Approximate values: calculated results with some random noise added.

If approximate r2SCAN meta-GGA is used for Br in an interfacial interstitial site of the Si₀.₅Ge₀.₅/Si(111) heterostructure (1.95×10¹⁴ per cm²) (remark: another sort of site lies lower; the alloy is an ordered stand-in), the resulting interfacial segregation energy relative to bulk Si₀.₅Ge₀.₅ is 0.03 eV.
Note that the approximate r2SCAN meta-GGA interfacial segregation energy relative to bulk GaAs for the Al₀.₅Ga₀.₅As/GaAs(001) heterostructure with an interfacial As atom replaced by Se (1.56×10¹⁴ per cm²) is about -0.07 eV.
Entry for Cu as an interstitial at the interface of AlAs on GaAs(001) (0.78×10¹⁴ per cm²): approximate r2SCAN meta-GGA interfacial segregation energy relative to bulk AlAs = -0.01 eV.
Property: interfacial segregation energy relative to bulk Al₀.₅Ga₀.₅As; system: Ge_Al or Ge_Ga at the Al₀.₅Ga₀.₅As/GaAs(001) interface (1.56×10¹⁴ per cm²); approximate r2SCAN meta-GGA value: -0.03 eV.
For a system consisting of Pb in place of Ge or Si at the interface of Si0.75Ge0.25 on Si(001) (1.69×10¹⁴ per cm²) (remark: the alloy is an ordered stand-in), the approximate r2SCAN meta-GGA energy of segregation from the silicon interior to the interface is about -0.06 eV.
Method: approximate HSE06 hybrid DFT; property: interfacial segregation energy relative to bulk In₀.₅Al₀.₅P; structure: the In₀.₅Al₀.₅P/In₀.₅Ga₀.₅P(001) heterostructure with an interfacial P atom replaced by O (1.55×10¹⁴ per cm²); value: 0.0 eV.
The value we adopt for the approximate r2SCAN meta-GGA interfacial segregation energy relative to bulk In₀.₂₅Ga₀.₇₅N of Sc_Ga or Sc_In at the In₀.₂₅Ga₀.₇₅N/GaN(0001) interface (2.85×10¹⁴ per cm²) (remark: a nearly equal site gives another shift) is about 0.01 eV.
Evaluating the interfacial segregation energy relative to bulk GaSb for the InAs/GaSb(001) heterostructure with an interfacial Sb atom replaced by S (1.33×10¹⁴ per cm²) with approximate HSE06 hybrid DFT gives -0.3 eV.
